| crystal | space group | functional | result |
|---|---|---|---|
| Zr2CO6 | P21/c | ML-r²SCAN | electronic part of the relative permittivity at the r²SCAN level 4.15 |
| Sr4Si4As2O15 | P21 | ML-r²SCAN | high-frequency relative permittivity 2.89 |
| Sr9Li4W3O22 | Pnnm | ML-HSE06, on the structure from r2SCAN+U | high-frequency relative permittivity 3.56 |
| Ba2MnPuO6 | Fm-3m | ML-HSE | high-frequency relative permittivity 5.64 |
| LiAlHRhO4 | P-1 | ML-r2SCAN and HSE06 | high-frequency relative permittivity 4.21 |
| EuZnSi4O10 | P4/ncc | ML-r2SCAN and HSE06 | high-frequency relative permittivity 2.59 |
| Li4Ni(BO3)2 | Pnnm | ML-r²SCAN | high-frequency relative permittivity 2.94 |
| AgPdSn2Cl11 | C2/m | ML-HSE | high-frequency relative permittivity 3.42 |
| KNaMgSnSe4 | P2/c | ML-HSE | high-frequency relative permittivity 5.51 |
| Ba2ZnN2 | P42mc | ML-HSE | high-frequency relative permittivity 5.67 |
| Sr2BeSi2O7 | P-421m | ML-r²SCAN | electronic part of the relative permittivity at the r²SCAN level 2.81 |
| MgAl2CN4 | P-6 | ML-r²SCAN | electronic part of the relative permittivity at the r²SCAN level 3.80 |
| KNaCdO2 | C2/c | ML-r²SCAN | high-frequency relative permittivity 3.46 |
| LiYTe2 | R-3m | ML-HSE | high-frequency relative permittivity 7.10 |
| Ba2Mg2V2TeO10 | Cmce | ML-r²SCAN | high-frequency relative permittivity 3.83 |
| Ra2Sn3O8 | C2/m | ML-r2SCAN0 | high-frequency relative permittivity 3.28 |